Approximate values from a learned model:

According to ML-r2SCAN, ScCu2 [P6/mmm] has an ε_2 at 633 nm of 10.6.
According to ML-r2SCAN, YCo2Si2 [P4/nmm] has an ε_2 at 633 nm of 14.0.
According to ML-r2SCAN, SiCr [Pm-3m] has an ε_2 at 633 nm of 18.7.
According to ML-r2SCAN, CeCu4Ag [F-43m, no. 216] has an ε_2 at 633 nm of 19.6.